These calculated values have been blurred a little, so none is exact.

The approximate r2SCAN transition level ε(-/0) measured from the VBM for V_Zr–Hf_Zr in monoclinic ZrO2 (P2_1/c) (remark: the host may rearrange around Hf_Zr–v_Zr(0); the host may rearrange around Hf_Zr–v_Zr(-1); Hf_Zr–v_Zr can rearrange into a lower defect) is about 0.73 eV.
The transition level ε(-/0) measured from the VBM obtained with approximate r2SCAN for W_Mo–F_S in 2H-MoS2 (P6_3/mmc) is about 1.28 eV.
Density functional theory with approximate HSE06 puts the transition level ε(2-/-) measured from the VBM for H_i–V_Ga in zinc-blende GaAs (F-43m) (remark: v_Ga–H_i can rearrange into a lower defect) at -0.07 eV.
For As on Si's site next to Se on Si's site in diamond cubic Si (Fd-3m) (remark: at or just beyond a band edge in HSE06), the approximate r2SCAN transition level ε(+/2+) measured from the VBM is -0.41 eV.
For V_Ge in rutile GeO2 (P4_2/mnm) (remark: v_Ge(0) can rearrange into a lower defect; the host may rearrange around v_Ge(0); the host may rearrange around v_Ge(-1); v_Ge can rearrange into a lower defect), the transition level ε(-/0) measured from the VBM expected from approximate HSE06 is 2.1 eV.
The approximate PBE0 prediction for the transition level ε(2+/4+) measured from the VBM of N on O's site next to interstitial H in rhombohedral LaAlO3 (R-3c) (remark: the host may rearrange around N_O–H_i(+2)) is 2.01 eV.
Checked the approximate PBE0 transition level ε(+/2+) measured from the VBM for Ta_Zr–Ge_Zr in monoclinic ZrO2 (P2_1/c) and got 0.4 eV.
In the case of C_N–C_Ga in alpha-GaN (remark: the host may rearrange around C_Ga–C_N(+4); C_Ga–C_N(+4) may not be converged; the host may rearrange around C_Ga–C_N(+3)), the transition level ε(3+/4+) measured from the VBM from approximate HSE06 is 0.52 eV.
In the case of V_Zn–Al_Ga in monoclinic InGaZnO4 (P2/m, ordered mixed crystal) (remark: the host may rearrange around Al_Ga–v_Zn(+1); a lower state of Al_Ga–v_Zn(+1) may be missing; Al_Ga–v_Zn can rearrange into a lower defect), the transition level ε(2-/+) measured from the VBM from approximate HSE06 is about 1.26 eV.
For W_Hf–Sc_Hf in monoclinic HfO2 (P2_1/c), we find the approximate HSE06 transition level ε(2-/-) measured from the VBM to be about 5.25 eV.
